{"formula": "glassy zirconium titanium bismuth oxide (Zr0.44Ti0.31Bi0.25O1.875)", "xc": "ML-r²SCAN+rVV10", "remark": "a learned potential made the glass", "formation energy per atom (E_form) [eV atom⁻¹]": -3.1}
{"formula": "glassy Te-Ga-Ge (32 at.% Ga and 21 at.% Ge, balance Te)", "xc": "ML-r²SCAN+rVV10", "remark": "a learned potential made the glass", "formation energy per atom (E_form) [eV atom⁻¹]": -0.2}
{"formula": "glassy Nb-Si-H-C (26 at.% Si, 15 at.% H and 12 at.% C, balance Nb, 2.582 g/cc)", "xc": "ML-r²SCAN+rVV10", "remark": "a learned potential made the glass", "formation energy per atom (E_form) [eV atom⁻¹]": -0.1}
{"formula": "glassy AlGeBaON (24.7 at.% Al, 11.9 at.% Ge, 3.2 at.% Ba, 52.4 at.% O and 7.8 at.% N)", "xc": "ML-r²SCAN+rVV10", "remark": "a learned potential made the glass", "formation energy per atom (E_form) [eV atom⁻¹]": -2.5}
{"formula": "amorphous Hf73S16Ge11 oxide", "xc": "ML-r²SCAN+rVV10", "remark": "a learned potential made the glass", "formation energy per atom (E_form) [eV atom⁻¹]": -3.2}
{"formula": "amorphous Sn48Si28Zr24 oxide", "xc": "ML-r²SCAN+rVV10", "remark": "a learned potential made the glass", "formation energy per atom (E_form) [eV atom⁻¹]": -2.5}
{"formula": "amorphous Cu53Bi47 oxide", "xc": "ML-r²SCAN+rVV10", "remark": "a learned potential made the glass", "formation energy per atom (E_form) [eV atom⁻¹]": -1.1}
{"formula": "glassy Se-Ge-S (39 at.% Ge and 7 at.% S, balance Se)", "xc": "ML-r²SCAN+rVV10", "remark": "a learned potential made the glass", "formation energy per atom (E_form) [eV atom⁻¹]": -0.2}
{"formula": "amorphous Ni60Mg40", "xc": "ML-r2SCAN meta-GGA", "remark": "a learned potential made the glass", "formation energy per atom (E_form) [eV atom⁻¹]": -0.1}
{"formula": "a-Co-Si-Nb (9 at.% Si and 8 at.% Nb, balance Co)", "xc": "ML-r2SCAN meta-GGA", "remark": "a learned potential made the glass", "formation energy per atom (E_form) [eV atom⁻¹]": 0.0}
{"formula": "glassy ZrSiON (19.4 at.% Zr, 16.5 at.% Si, 48.7 at.% O and 15.4 at.% N)", "xc": "ML-r²SCAN+rVV10", "remark": "a learned potential made the glass", "formation energy per atom (E_form) [eV atom⁻¹]": -2.8}
{"formula": "glassy titanium magnesium oxide (Ti0.61Mg0.39O1.61)", "xc": "ML-r²SCAN+rVV10", "remark": "a learned potential made the glass", "formation energy per atom (E_form) [eV atom⁻¹]": -3.2}
{"formula": "glassy titanium zirconium aluminum oxide (Ti0.58Zr0.32Al0.1O1.95)", "xc": "ML-r²SCAN+rVV10", "remark": "a learned potential made the glass", "formation energy per atom (E_form) [eV atom⁻¹]": -3.4}
{"formula": "glassy Te-Ge-Ga-Se (24 at.% Ge, 17 at.% Ga and 10 at.% Se, balance Te)", "xc": "ML-r²SCAN+rVV10", "remark": "a learned potential made the glass", "formation energy per atom (E_form) [eV atom⁻¹]": -0.1}
{"formula": "glassy Si0.25C0.447N0.303:H (24 at.% H, 3.035 g/cc)", "xc": "ML-r²SCAN+rVV10", "remark": "a learned potential made the glass", "formation energy per atom (E_form) [eV atom⁻¹]": -0.2}
{"formula": "amorphous Ag46In41Ga10Al3 oxide", "xc": "ML-r²SCAN+rVV10", "remark": "a learned potential made the glass", "formation energy per atom (E_form) [eV atom⁻¹]": -1.4}
{"formula": "amorphous W73B17Sc10", "xc": "ML-r2SCAN meta-GGA", "remark": "a learned potential made the glass", "formation energy per atom (E_form) [eV atom⁻¹]": 0.2}
{"formula": "a-Co-La-Si (30 at.% La and 13 at.% Si, balance Co)", "xc": "ML-r2SCAN meta-GGA", "remark": "a learned potential made the glass", "formation energy per atom (E_form) [eV atom⁻¹]": -0.1}
{"formula": "glassy SiTaZrON (13.4 at.% Si, 12.1 at.% Ta, 6.4 at.% Zr, 64.7 at.% O and 3.4 at.% N)", "xc": "ML-r²SCAN+rVV10", "remark": "a learned potential made the glass", "formation energy per atom (E_form) [eV atom⁻¹]": -3.0}
{"formula": "glassy SiC1.667N0.111 (2.424 g/cc)", "xc": "ML-r²SCAN+rVV10", "remark": "a learned potential made the glass", "formation energy per atom (E_form) [eV atom⁻¹]": 0.4}
{"formula": "glassy tantalum tungsten aluminum silicon oxide (Ta0.59W0.2Al0.14Si0.07O2.425)", "xc": "ML-r²SCAN+rVV10", "remark": "a learned potential made the glass", "formation energy per atom (E_form) [eV atom⁻¹]": -2.8}
{"formula": "glassy C:H (5 at.% H, 2.896 g/cc)", "xc": "ML-r²SCAN+rVV10", "remark": "a learned potential made the glass", "formation energy per atom (E_form) [eV atom⁻¹]": 0.6}
{"formula": "glassy boron silicon oxide (B0.78Si0.22O1.61)", "xc": "ML-r²SCAN+rVV10", "remark": "a learned potential made the glass", "formation energy per atom (E_form) [eV atom⁻¹]": -2.6}
{"formula": "amorphous Hf72Co28 oxide", "xc": "ML-r²SCAN+rVV10", "remark": "a learned potential made the glass", "formation energy per atom (E_form) [eV atom⁻¹]": -3.3}